Calculated results with some random noise added

Q: What does approximate hybrid DFT (HSE06) give for an Au-vacancy complex (Au_Si–V_Si) in diamond cubic silicon (space group Fd-3m) (remark: the host may rearrange around v_Si(-2))?
A: The binding energy of the complex for Fermi level at the conduction band minimum (energy cost of separating the pair) is 3.04 eV.

Q: What does approximate hybrid DFT (HSE06) give for N on O's site next to interstitial Cu in alpha-Al2O3 (space group R-3c)?
A: The binding energy of the complex for (N_O-Cu_i)••• from N_O• + Cu_i•• (energy cost of separating the pair) is 0.13 eV.

Task: estimate the approximate hybrid DFT (HSE06) result for Si on Hf's site next to Ta on Hf's site in HfO2 (space group Pca21).
Answer: binding energy of the complex for (Si_Hf-Ta_Hf)•• from Si_Hf• + Ta_Hf• (energy cost of separating the pair) 0.25 eV

Q: What does approximate hybrid DFT (HSE06) give for Ga on Hf's site next to W on Hf's site in HfZrO4 (space group Pc) (an ordered alloy) (remark: a level of Ga_Hf–W_Hf may be missing)?
A: The binding energy of the complex for neutral defects (energy cost of separating the pair) is 3.49 eV.

Task: estimate the approximate hybrid DFT (HSE06) result for the B-Be pair (B_C–Be_Si) in 4H-silicon carbide (space group P63mc) (remark: B_C–Be_Si can rearrange into a lower defect).
Answer: binding energy of the complex for (B_C-Be_Si)′′ from B_C′ + Be_Si′ (energy cost of separating the pair) 0.16 eV